{"compound": "CsAuC2", "space_group": "P4/mmm", "method": "ML-r2SCAN shifted to the HSE06 gap + SOC", "n_⊥c (λ = 589 nm)": 1.81}
{"compound": "BaZnMo2O8", "space_group": "P-3m1", "method": "ML-r2SCAN shifted to the HSE06 gap", "n_⊥c (λ = 589 nm)": 1.92}
{"compound": "Rb2Ba(TeO3)2", "space_group": "I422", "method": "ML-r2SCAN shifted to the HSE06 gap", "n_⊥c (λ = 589 nm)": 1.88}
{"compound": "Cs3PbMg2Br9", "space_group": "P-3m1", "method": "ML-r2SCAN+U+rVV10 shifted to the HSE06 gap", "n_⊥c (λ = 589 nm)": 1.95}
{"compound": "Rb2Pt3GeS6", "space_group": "P-3m1", "method": "ML-r2SCAN shifted to the HSE06 gap", "n_⊥c (λ = 589 nm)": 2.88}
{"compound": "Cs2PaI2Br4", "space_group": "I4/mmm", "method": "ML-r2SCAN+rVV10 shifted to the HSE06 gap", "n_⊥c (λ = 589 nm)": 1.80}
{"compound": "CaGa2Si2As2", "space_group": "R-3m", "method": "ML-r2SCAN shifted to the HSE06 gap", "n_⊥c (λ = 589 nm)": 3.96}
{"compound": "AlCrWO6", "space_group": "P42nm", "method": "ML-r2SCAN+U shifted to the HSE06 gap", "n_⊥c (λ = 589 nm)": 2.33}
{"compound": "La2Sc3Nb2CuO13", "space_group": "R3m", "method": "ML-r2SCAN+U shifted to the HSE06 gap", "n_⊥c (λ = 589 nm)": 2.29}
{"compound": "Cs2SbF5", "space_group": "I4mm", "method": "ML-r2SCAN+rVV10 shifted to the HSE06 gap", "n_⊥c (λ = 589 nm)": 1.58}
{"compound": "Bi2Te2S", "space_group": "R-3m", "method": "ML-r2SCAN+rVV10 shifted to the HSE06 gap", "n_⊥c (λ = 589 nm)": 6.17}
{"compound": "Ba2YMn2F11", "space_group": "P3_2", "method": "ML-r2SCAN+U shifted to the HSE06 gap", "n_⊥c (λ = 589 nm)": 1.53}
{"compound": "AlH2Cl3", "space_group": "P6_3/mmc", "method": "ML-r2SCAN+rVV10 shifted to the HSE06 gap", "n_⊥c (λ = 589 nm)": 1.65}
{"compound": "BaSnF6", "space_group": "R-3m", "method": "ML-r2SCAN shifted to the HSE06 gap", "n_⊥c (λ = 589 nm)": 1.50}
{"compound": "Cs2GeO3", "space_group": "P-62c", "method": "ML-r2SCAN+rVV10 shifted to the HSE06 gap", "n_⊥c (λ = 589 nm)": 1.71}
{"compound": "BaGeF6", "space_group": "P-31c", "method": "ML-r2SCAN shifted to the HSE06 gap", "n_⊥c (λ = 589 nm)": 1.48}